Output of a DFT surrogate for real and hypothetical materials (not simulated directly)

ML-r²SCAN run on cubic Ca6ZrO8 in Fm-3m finished: ε(0) = 12.9
ML-r²SCAN run on KRbTa4SnO12 in P63/m finished: ε(0) = 54.2
ML-r²SCAN+U and HSE06 run on tetragonal V2CdPbF10 in P4212 finished: ε(0) = 11.5
ML-r²SCAN0 run on pyrochlore Tb2Ti2O7 finished: ε(0) = 146
ML-r²SCAN run on monoclinic Sr3(AsO4)2 in P21 finished: ε(0) = 11.4
ML-r²SCAN+U and HSE06 run on Na3CrCuSbO6 in P-1 finished: ε(0) = 9.7
ML-PBEsol+U run on monoclinic CaY3Ti4O12 in Pm finished: ε(0) = 24.7
ML-r²SCAN run on hexagonal Sc3ZnAlS7 in P63 finished: ε(0) = 16.2
ML-r²SCAN run on Rb2SnO3 in P63/mcm finished: ε(0) = 9.9
ML-r²SCAN run on Ho3TaO7 in P1 finished: ε(0) = 22.5
ML-r²SCAN+U and HSE06 run on Sr2FeMoO6 in P21/c finished: ε(0) = 30.2
ML-r²SCAN+U and HSE06 run on tetragonal BaLaFeNbO6 in I-4 finished: ε(0) = 38.2
ML-r²SCAN+U and HSE06 run on trigonal Ca5V4O15 in P321 finished: ε(0) = 29.8
ML-r²SCAN+D4 run on Hf2ZrGeO8 in P1 finished: ε(0) = 19.7
ML-r²SCAN run on ZnCd4Cu6Sn3Se9S5 in Cm finished: ε(0) = 14.1
ML-r²SCAN and HSE06 run on BaHfGe2O7 in C2 finished: ε(0) = 11.9
ML-r²SCAN run on rhombohedral Sn6Mg3Te4S12 in R3 finished: ε(0) = 17.2
ML-r²SCAN run on monoclinic Sr6La2Ga4O15 in Cc finished: ε(0) = 21.3
ML-r²SCAN run on TlAg(SO4)2 in C2/m finished: ε(0) = 10.3
ML-r²SCANh run on KN3 in P4/mmm finished: ε(0) = 5.35
ML-r²SCAN run on GaCO2 in P3121 finished: ε(0) = 9.3
ML-r²SCAN and r²SCAN+rVV10 run on monoclinic Sr6AlInAs6 in Cm finished: ε(0) = 16.2
ML-r²SCAN and r²SCAN+rVV10 run on monoclinic InSe2As in P21/m finished: ε(0) = 20.3
ML-r²SCAN and HSE06 run on cubic BaSr2Li5CBr3N4 in Fd-3m finished: ε(0) = 12.5
ML-r²SCAN run on monoclinic Ba4Y3F17 in Pc finished: ε(0) = 11.2
ML-r²SCAN+U run on cubic double perovskite Sr2MgMoO6 finished: ε(0) = 27.1
ML-HSE06 run on rhombohedral Y7ScW12O48 in R3 finished: ε(0) = 6.08
ML-HSEsol run on monoclinic Sr2CdS2I2 in C2/m finished: ε(0) = 10.5
ML-r²SCAN and HSE06 run on cubic CaNb2Cd2Au2O11 in Fd-3m finished: ε(0) = 34.9
ML-r²SCAN run on CaScPb2AuS8 in P-1 finished: ε(0) = 26.1
ML-r²SCANh run on triclinic Cs4RbZr7Ti4Nb7O42 in P1 finished: ε(0) = 16.7
ML-r²SCAN+U and HSE06 run on monoclinic ordered Na0.5K0.5O in C2/m finished: ε(0) = 6.17